Surrogate-model predictions

ML-predicted r2SCAN+rVV10 run on MgCu2(110)/Y2C(10-14) junction finished: W_sep = 2.5 J/m2